Q: What does ML-r2SCAN give for Sr in Cu at 750 K?
A: The grain boundary segregation free energy is -1.94 eV.

Q: What does ML-r²SCAN+rVV10 with HSE06 band edges give for the Mg(10-10)–single-layer HfS2 interface (remark: this method failed a lab check)?
A: The n-type Schottky barrier height is 0.25 eV.

Q: What does ML-RPBE give for a (10-10)-oriented surface of ordered Ba0.25Sr0.75Cu (P3m1)?
A: The CO adsorption energy (RPBE) is -0.84 eV.

Q: What does ML-r²SCAN+rVV10 give for K2Na3Ga5SnTe12 (P3) (temperature: 300)?
A: The mean κ_lat at 300 K with no phonon–isotope scattering (r2SCAN phonon BTE) is 0.34 W/mK.